Values estimated by a neural network for materials that may not exist (not first-principles results)

| Crystal | Theory | Remark | Electron barrier [eV] |
|---|---|---|---|
| 1L-PtSe2 in contact with Sc(10-10) | ML-r2SCAN+rVV10 with HSE06 band edges | this method failed a lab check | 1.64 |
| 1L-HfS2 in contact with NiAl(110) | ML-r2SCAN+rVV10 with HSE06 band edges | this method failed a lab check | 0.31 |
| 1L-ZrS3 in contact with TaSe2 | ML-r2SCAN+rVV10 with HSE06 band edges | this method failed a lab check | 0.93 |
| 1L-ZrS2 in contact with TaS2 | ML-r2SCAN+rVV10 with HSE06 band edges | this method failed a lab check | 1.03 |